{"compound": "monolayer MoSe2 on NbS2", "method": "ML-r2SCAN+rVV10", "unrelaxed work of separation [J/m²]": 0.36}
{"compound": "monolayer SnO supported on Au(110)", "method": "ML-r2SCAN+rVV10", "unrelaxed work of separation [J/m²]": 1.25}
{"compound": "monolayer arsenene supported on TiSe2", "method": "ML-r2SCAN+rVV10", "unrelaxed work of separation [J/m²]": 0.27}
{"compound": "monolayer α-In2Se3 (tetrahedral In down) on NbS2", "method": "ML-r2SCAN+rVV10", "unrelaxed work of separation [J/m²]": 0.26}
{"compound": "monolayer PtSe2 on As(0001)", "method": "ML-r2SCAN+rVV10", "unrelaxed work of separation [J/m²]": 0.29}
{"compound": "monolayer PdSe2 supported on TaN(110)", "method": "ML-r2SCAN+rVV10", "unrelaxed work of separation [J/m²]": 4.66}
{"compound": "monolayer PdS2 on TaN(110)", "method": "ML-r2SCAN+rVV10", "unrelaxed work of separation [J/m²]": 4.81}
{"compound": "monolayer phosphorene supported on Pt(110)", "method": "ML-r2SCAN+rVV10", "unrelaxed work of separation [J/m²]": 3.75}
{"compound": "monolayer InSe supported on graphite", "method": "ML-r2SCAN+rVV10", "unrelaxed work of separation [J/m²]": 0.26}
{"compound": "monolayer PbI2 on Au(100)", "method": "ML-r2SCAN+rVV10", "unrelaxed work of separation [J/m²]": 0.44}
{"compound": "monolayer WSe2 supported on TaC(100)", "method": "ML-r2SCAN+rVV10", "unrelaxed work of separation [J/m²]": 0.60}
{"compound": "monolayer ZrSe3 on In(001)", "method": "ML-r2SCAN+rVV10", "unrelaxed work of separation [J/m²]": 0.81}
{"compound": "monolayer PtSe2 supported on Cd(10-10)", "method": "ML-r2SCAN+rVV10", "unrelaxed work of separation [J/m²]": 0.50}
{"compound": "monolayer ZrS2 supported on Td-WTe2", "method": "ML-r2SCAN+rVV10", "unrelaxed work of separation [J/m²]": 0.27}
{"compound": "monolayer ZrS3 supported on Au(100)", "method": "ML-r2SCAN+rVV10", "unrelaxed work of separation [J/m²]": 0.63}
{"compound": "monolayer InSe supported on Ti(10-11)", "method": "ML-r2SCAN+rVV10", "unrelaxed work of separation [J/m²]": 5.21}
{"compound": "monolayer PtS2 supported on Ru(10-11)", "method": "ML-r2SCAN+rVV10", "unrelaxed work of separation [J/m²]": 2.52}
{"compound": "monolayer phosphorene supported on Bi(0001)", "method": "ML-r2SCAN+rVV10", "unrelaxed work of separation [J/m²]": 0.36}
{"compound": "monolayer phosphorene supported on Ru(11-20)", "method": "ML-r2SCAN+rVV10", "unrelaxed work of separation [J/m²]": 6.09}
{"compound": "monolayer MoSSe (Se side down) supported on NbN(100)", "method": "ML-r2SCAN+rVV10", "unrelaxed work of separation [J/m²]": 0.95}
{"compound": "monolayer GaTe supported on Bi(01-12)", "method": "ML-r2SCAN+rVV10", "unrelaxed work of separation [J/m²]": 0.28}
{"compound": "monolayer MoS2 supported on PdTe2", "method": "ML-r2SCAN+rVV10", "unrelaxed work of separation [J/m²]": 0.28}
{"compound": "monolayer HfSe2 supported on HfTe2", "method": "ML-r2SCAN+rVV10", "unrelaxed work of separation [J/m²]": 0.23}